Estimated by a model fitted to DFT

compound  symmetry  case  method  result
ZrO2 (zirconium(IV) oxide)  P42/nmc, No. 137  migration of the potassium interstitial, tetragonal, charge state +1  surrogate hybrid DFT (HSE06)  migration barrier 1.46 eV
zincblende gallium monoarsenide  F-43m, No. 216  substitutional nickel impurity at the gallium site adjacent to a substitutional zinc impurity at the gallium site  ML-hybrid DFT (HSE06)  binding energy (positive if they attract) (Ni_Ga(0) + Zn_Ga(-1) + h⁺ → Ni_Ga–Zn_Ga(0)) 0.14 eV